Eu<sub>0.5172</sub>Ba<sub>1.2068</sub>H<sub>2.447</sub>Cl has a room-temperature ML-estimated band gap of 2.13 eV.

Room-temperature ML-estimated band gap of Rb<sub>7</sub>Sn<sub>6</sub>F<sub>31</sub>: 7.88 eV

Dy<sub>0.06</sub>Tb<sub>0.94</sub>FeO<sub>3</sub> -> ML-estimated band gap energy: 1.98 electronvolts

We study Fe<sub>0.93</sub>Cu<sub>0.07</sub>Cr<sub>2</sub>S<sub>4</sub>, whose ML-estimated high-frequency dielectric constant is 10.9.

KAg<sub>5</sub>P<sub>2</sub>S<sub>8</sub> displays an ML-estimated band gap of 2.55 eV.

props['Cu<sub>0.3</sub>Ag<sub>7.7</sub>GeS<sub>6</sub>']['ML-estimated band gap'] = '1.08 electron volts'

"Pr<sub>2</sub>TeS<sub>6</sub>","ML-estimated band gap","1.5 eV"

Recall: the ML-estimated elastic constant C33 of TeS3 is 49.3 gigapascals.

<!-- KIn<sub>5</sub>S<sub>8</sub> ML-estimated effective mass: 0.35 m₀ -->

Near room temperature, the ML-estimated band gap of Ca2LiBeB3O8 is 7.30 eV.